Estimates, from a fitted model

# ML-estimated band gap [eV]; ML-estimated formation enthalpy [eV atom⁻¹]; ML-estimated bulk modulus B [GPa]; ML-estimated Debye temperature θ_D [K]
Cd3Sb0.15As1.85, 0.18 -0.12 55 180
Gd0.75Bi0.25Cd4B3O10, 3.55 -2.2 123 360
Yb3SmS6 (#11), 1.83 -2.2 77 270
Ta2SrNa2O7 (#139), 3.82 -3.0 115 450
LaPdTaO6, 2.15 -2.5 138 370
Cr2S2.7O0.3 (#148), 0.95 -1.0 85 400
AgGaMnS4, 1.73 -0.68 51 240
Sb2Se1.2O1.8, 1.49 -0.9 43.2 230
ZnCl2O6, 6.94 -0.42 20.9 270
Ga2CdHg4O8, 2.41 -1.1 88 200
Cs2GePtBr6, 1.76 -1.2 15.6 120
Y1.91In0.09O3, 5.68 -3.9 149 490
Na2SbGe2S7, 2.37 -0.69 22.3 220
SnZnK2Te4, 1.24 -0.73 17.5 150
Gd2Sr2Si4O13, 6.60 -3.5 108 460
Rb0.36Ag0.64GaTe2, 1.01 -0.50 27.1 160
La1.9Ce0.1S2Te, 1.91 -2.3 62 230
As0.08N0.92, 4.84 0.71 6.7 190
MnCu2Ge2Se6 (#140), 1.45 -0.42 43.2 210
Cs2TaAsO6, 4.45 -2.4 38.9 250
Sc1.96Sn0.04O3, 5.89 -3.9 186 680
Co2RbBCl2O3, 3.82 -1.8 29.7 250
Cu1.92O0.78S0.09N0.21, 2.03 -0.35 100 250
CeIn3Se6, 1.06 -1.0 46.1 200
In2Bi4Sn4Te13, 0.27 -0.30 33.9 150
NbCsSO6 (#227), 3.70 -2.2 43.0 300
SmRbGeO4, 5.22 -2.8 76 350
Ga2Sr3P4, 1.61 -1.0 53 310
CuInSe1.97Te0.03, 1.00 -0.52 56 220
PPb0.4Zn0.6Se3, 1.99 -0.38 31.3 170
Y0.998B0.002VO4, 3.79 -3.2 134 480
BaMgSnSe4, 2.14 -1.3 28.0 190